Ba4YErTi2O12 (space group No. 156) by ML-r2SCAN+U => formation enthalpy -3.33 eV/atom